Estimates for ideal, clean interfaces

| formula | method | remark | interfacial work of separation [J/m²] |
|---|---|---|---|
| monoclinic zinc metavanadate (10-1)/tetragonal Ca2ZnN2(001) | surrogate r2SCAN+rVV10 | - | 1.15 |
| Fm-3m Co(100) on P6/mmm ThNi2(10-10) | surrogate r2SCAN+rVV10 | - | 4.55 |
| R-3m KTbS2(10-14) on R-3m B6As(10-11) | surrogate r2SCAN+rVV10 | - | 0.98 |
| face-centered cubic rhodium(111)/low-BaSi2O5(100) | surrogate r2SCAN+rVV10 | this method failed a lab check: work of separation | 0.42 |
| hexagonal tungsten carbide (10-10)/trigonal lanthanum oxyselenide (01-11) | surrogate r2SCAN+rVV10 | this method failed a lab check: work of separation | 1.09 |
| R-3m Pt2Te3(0001) on I4/mmm VNi3(001) | surrogate r2SCAN+rVV10 | - | 2.12 |
| hexagonal tungsten mononitride (0001)/orthorhombic nickel monosilicide (111) | surrogate r2SCAN+rVV10 | - | 5.25 |
| tetragonal trinickel phosphide (101)/CaCu5-type ThIr5(11-21) | surrogate r2SCAN+rVV10 | - | 4.2 |
| magnesium(0001)/silicon nitride (10−10) (α-silicon nitride structure) stack | surrogate r2SCAN+rVV10 | this method failed its lab check | 2.25 |
| I-42m Cu2CdSnTe4(001) on Cmcm InI(001) | surrogate r2SCAN+rVV10 | - | 0.3 |
| NaCl-type terbium nitride (100)/cubic barium selenide (100) | surrogate r2SCAN+rVV10 | - | 0.47 |
| cubic lanthanum(111)/cubic YZn(111) | surrogate r2SCAN+rVV10 | - | 2.05 |
| orthorhombic perovskite barium titanate (100)/rhombohedral LaCuO2(01-12) | surrogate r2SCAN+rVV10 | - | 1.53 |
| P-3m1 Co2AlSi2(01-11) on Fm-3m YSe(100) | surrogate r2SCAN+rVV10 | - | 1.73 |
| copper(001)/tin dioxide (100) (rutile type) stack | surrogate r2SCAN+rVV10 | this method failed a lab check: a work of adhesion's change between two substrates | 1.41 |
| cubic SrPd2(100)/tetragonal lithium hydroxide (001) | surrogate r2SCAN+rVV10 | this method failed a lab check: work of separation | 0.9 |